The room-temperature ML-estimated bulk modulus K in SmGe₇Pt₂ is 95 gigapascals.